V_Te^0 in HgErAgTe3 (Cmcm) (μ_Te at the Te-rich limit) was studied in ML-DFT (r2SCAN), where its formation enthalpy equals 1.35 eV.

Within ML-DFT (r2SCAN), Va_P^0 in V3P2O8 (P21/c) (μ_P at the P-rich limit) is found to have a formation enthalpy of 3.05 eV.

Within ML-DFT (r2SCAN), v_Ti^0 in Sc12Ti6Si (Im-3) (μ_Ti at the Ti-rich limit) is found to have a formation enthalpy of 1.40 eV.

Within ML-DFT (r2SCAN), v_Ir^0 in ZrIrAu (Cmcm) (μ_Ir at the Ir-rich limit) is found to have a formation enthalpy of 1.97 eV.

V_Sc^0 in ScZn2Ga (P4/mmm) (μ_Sc at the Sc-rich limit) was studied in ML-DFT (r2SCAN), where its formation enthalpy equals 2.52 eV.

V_O^0 in Rb7Nb8O24 (R3) (μ_O at the O-rich limit) was studied in ML-DFT (r2SCAN), where its formation enthalpy equals -0.34 eV.

A neutral P vacancy in MgP2O6 (C2/m) (P-rich) was studied in ML-DFT (r2SCAN), where its formation enthalpy equals 11.85 eV.

Within ML-DFT (r2SCAN), v_Cd^0 in Cd2SnHgSb2S3 (Pnma) (μ_Cd at the Cd-rich limit) is found to have a formation enthalpy of 1.78 eV.

A neutral Ni vacancy in Zr4PtNi (I422) (Ni-rich) was studied in ML-DFT (r2SCAN), where its formation enthalpy equals 1.97 eV.

Within ML-DFT (r2SCAN), v_Pd^0 in Sr2Pd4CuSn3 (P-4m2) (μ_Pd at the Pd-rich limit) is found to have a formation enthalpy of 1.06 eV.

Within ML-r2SCAN+rVV10, v_La^0 in ScLaSe3 (P21/m) (μ_La at the La-rich limit) is found to have a formation enthalpy of 7.67 eV.

V_N^0 in HoTa2N2 (Immm) (μ_N at the N-rich limit) was studied in ML-DFT (r2SCAN), where its formation enthalpy equals 3.77 eV.